# Surrogate-model predictions for possibly hypothetical materials

ML-GGA-PBEsol predicts that ThOs2Sb2 (I4/mmm) has a B<sub>0</sub> of 138 GPa.
ML-r2SCAN+rVV10 predicts that Zr3SbSe8 (R-3m) has a B<sub>0</sub> of 31.0 GPa.
ML-r²SCAN gives Ho6Sc4Al20Zn6B3 (Amm2) a B<sub>0</sub> of 92 GPa.
ML-r²SCAN predicts that orthorhombic BaIn<sub>6</sub> (No. 63) has a B<sub>0</sub> of 38.8 GPa.
ML-r²SCAN predicts that orthorhombic TaNbB<sub>2</sub> (No. 38) has a B<sub>0</sub> of 289 GPa.
ML-r2SCAN+U predicts that monoclinic Ir<sub>2</sub>VPO<sub>7</sub> (No. 8) has a B<sub>0</sub> of 191 GPa.
ML-r²SCAN predicts that Mo26Fe27Si27 (F-43m) has a B<sub>0</sub> of 221 GPa.
ML-r²SCAN gives rhombohedral Ca<sub>2</sub>Ta<sub>3</sub>Ge (No. 166) a B<sub>0</sub> of 87 GPa.
ML-r²SCAN predicts that tetragonal Sr<sub>3</sub>La<sub>9</sub>YMg<sub>16</sub>Sc<sub>3</sub> (No. 123) has a B<sub>0</sub> of 33.7 GPa.
ML-r2SCAN+U predicts that monoclinic arsenic dioxide (No. 15) has a B<sub>0</sub> of 44.2 GPa.
ML-r²SCAN predicts that cubic BaSmPt<sub>4</sub> (No. 216) has a B<sub>0</sub> of 142 GPa.
ML-r2SCAN+rVV10 predicts that tetragonal C<sub>16</sub>H<sub>14</sub>SrN<sub>2</sub>O<sub>4</sub> (No. 115) has a B<sub>0</sub> of 19.5 GPa.
ML-r2SCAN+rVV10 predicts that tetragonal K<sub>3</sub>In<sub>8</sub>Pt<sub>6</sub> (No. 129) has a B<sub>0</sub> of 45.6 GPa.
ML-r²SCAN predicts that monoclinic Na<sub>5</sub>UO<sub>5</sub> (No. 12) has a B<sub>0</sub> of 64 GPa.
ML-r²SCAN gives orthorhombic Y<sub>2</sub>MgGa<sub>4</sub> (No. 43) a B<sub>0</sub> of 72 GPa.
ML-GGA-PBEsol gives WPdPt6 (Cm) a B<sub>0</sub> of 287 GPa.
ML-GGA-PBEsol predicts that Eu4Al3GaTe3SeO24 (Fmm2) has a B<sub>0</sub> of 140 GPa.
ML-r²SCAN gives CrRuGe (P63/mmc) a B<sub>0</sub> of 178 GPa.
ML-r²SCAN gives YAuSn6Al4 (P-6m2) a B<sub>0</sub> of 64 GPa.
ML-r²SCAN predicts that orthorhombic LiInGaAsS<sub>2</sub> (No. 44) has a B<sub>0</sub> of 48.2 GPa.
ML-r²SCAN gives hexagonal KZnBe<sub>3</sub>F<sub>9</sub> (No. 188) a B<sub>0</sub> of 53 GPa.
ML-r²SCAN predicts that orthorhombic SmAsSe (No. 62) has a B<sub>0</sub> of 77 GPa.
ML-r²SCAN gives orthorhombic SrGeOSe<sub>2</sub> (No. 19) a B<sub>0</sub> of 31.4 GPa.
ML-r2SCAN+rVV10 predicts that trigonal Nb<sub>2</sub>Co<sub>14</sub>PdPt (No. 156) has a B<sub>0</sub> of 212 GPa.